Machine-learning estimates, not calculations

With ML-estimated HSE06, we obtain for migration of interstitial C in ZnSe (F-43m) (zinc-blende, charge +2) a long-range migration barrier of 0.98 eV.
With ML-r2SCAN, we obtain for interstitial tantalum diffusion in Sc2O3 (Ia-3) (bixbyite, charge +5) a migration energy of 2.57 eV.
Calculations on La_i, q = +3 in garnet Y3Al5O12 with estimated HSE06 yield a migration barrier of 1.53 eV.
Calculations on the interstitial P atom in the +3 charge state in zinc-blende ZnTe with estimated HSE06 yield an energy barrier for diffusion (excluding formation) of 0.99 eV.
With ML-r2SCAN, we obtain for Co_i(+3) in Cu2O (cuprite) a rate-limiting migration barrier of 0.91 eV.
Calculations on Ga_int in the -1 charge state in β-Si3N4 with ML-predicted r2SCAN yield a migration barrier of 0.21 eV.
Calculations on N on interstitial sites carrying total charge +1 in GaP (zinc-blende) with ML-estimated r2SCAN yield an activation energy for migration of 1.43 eV.
Calculations on Re migration by the interstitial mechanism in SiC (F-43m) (3C, charge +1) with ML-HSE06 yield a long-range migration barrier of 2.45 eV.
With ML-predicted r2SCAN, we obtain for the Te_As–V_As complex carrying total charge -4 in GaAs (zinc-blende) a rate-limiting migration barrier of 3.29 eV.
With ML-estimated HSE06, we obtain for Cu migration by the interstitial mechanism in YF3 (Pnma) (orthorhombic, charge +2) an activation energy for migration of 1.4 eV.
With ML-estimated r2SCAN, we obtain for H migration by the interstitial mechanism in SrTiO3 (I4/mcm) (tetragonal, charge -1) a migration barrier of 0.91 eV.
Calculations on the +4 state of diffusing C interstitials in Al2O3 (C2/m) (θ-phase) with ML-predicted HSE06 yield a long-range migration barrier of 1.69 eV.
With surrogate r2SCAN, we obtain for O-site S with an adjacent O vacancy in the 0 charge state in BeO (wurtzite) a migration barrier of 5.15 eV.
Calculations on the Zr interstitial in charge state +2 in ZnO (wurtzite) with surrogate r2SCAN yield a rate-limiting migration barrier of 1.18 eV.
Calculations on As(i)(+3) in silicon with estimated r2SCAN yield a hopping barrier for long-range diffusion of 1.43 eV.
With surrogate r2SCAN, we obtain for the 0 state of vacancy-assisted N on O sites (with V_O) in HfO2 (polar orthorhombic) an activation energy for migration of 1.86 eV.
Calculations on Ta in interstitial configuration, q = +3 in CdTe (zinc-blende) with estimated r2SCAN yield a rate-limiting migration barrier of 1.24 eV.
Calculations on Pd(i)(0) in cubic BN with estimated HSE06 yield a long-range migration barrier of 1.46 eV.
With ML-r2SCAN, we obtain for Fe interstitial in the 0 charge state in InGaAs2 (P-4m2) (ordered zinc-blende) a migration barrier of 0.29 eV.
With estimated r2SCAN, we obtain for the interstitial As atom in the -1 charge state in bulk 2H-WSe2 a rate-limiting migration barrier of 1.12 eV.
With estimated r2SCAN, we obtain for Se_O bound to a nearest-neighbour O vacancy in charge state +2 in GeO2 (rutile) an energy barrier for diffusion (excluding formation) of 2.71 eV.
Calculations on interstitial cadmium diffusion in GaN (P63mc) (wurtzite, charge +2) with ML-HSE06 yield a long-range migration barrier of 1.04 eV.
With ML-predicted r2SCAN, we obtain for vacancy-assisted P on Co sites (with V_Co) in Co (P63/mmc) (hcp) a migration barrier of 0.86 eV.
Calculations on rhenium hopping via vacancies in TiSi2 (Fddd) (C54, on Si's site, paired with a vacancy of Si) with ML-predicted r2SCAN yield a migration barrier of 1.67 eV.
Calculations on Au on interstitial sites in the +1 charge state in InP (F-43m) (zinc-blende) with ML-predicted r2SCAN yield a kinetic barrier to long-range diffusion of 0.7 eV.
Calculations on phosphorus migration by the interstitial mechanism in AlAs (F-43m) (zinc-blende, charge 0) with ML-estimated HSE06 yield a diffusion barrier of 1.03 eV.
Calculations on As migration by the vacancy mechanism in ZnS (F-43m) (zinc-blende, on Zn's site, paired with a vacancy of Zn, charge +1) with ML-estimated r2SCAN yield a migration energy of 2.12 eV.
With ML-estimated HSE06, we obtain for Mo migration by the interstitial mechanism in In2O3 (Ia-3) (bixbyite, charge +2) a migration enthalpy of 1.88 eV.
Calculations on Ru migration by the interstitial mechanism in MoS2 (P63/mmc) (bulk 2H, charge +2) with surrogate r2SCAN yield a migration barrier of 1.41 eV.
Calculations on the interstitial O atom with charge 0 in C (Fd-3m) (diamond-cubic) with ML-predicted r2SCAN yield a kinetic barrier to long-range diffusion of 3.5 eV.
Calculations on Bi atom at an interstitial site carrying total charge +5 in ZrSiO4 (I41/amd) (zircon-type) with estimated r2SCAN yield a migration energy of 1.76 eV.
Calculations on Pt migration by the interstitial mechanism in MgO (Fm-3m) (rock-salt, charge +2) with ML-r2SCAN yield a hopping barrier for long-range diffusion of 1.26 eV.